Machine-learning estimates, not calculations

{"compound": "β-Si3N4", "system": "diffusing B interstitials, q = 0", "method": "estimated r2SCAN", "migration barrier [eV]": 1.08}
{"compound": "Ga2O3", "space_group": "C2/m", "system": "migration of interstitial Ni, β-phase, charge 0", "method": "ML-estimated HSE06", "migration barrier [eV]": 0.34}
{"compound": "wurtzite GaN", "system": "substitutional tungsten on the gallium sublattice next to the gallium vacancy", "method": "ML-predicted HSE06", "reaction energy gain for W_Ga(+2) + v_Ga(-1) → W_Ga–v_Ga(+1) [eV]": 2.87}
{"compound": "YOF", "space_group": "R-3m", "system": "Sn on interstitial sites in charge state +2, rhombohedral", "method": "surrogate HSE06", "long-range migration barrier [eV]": 1.92}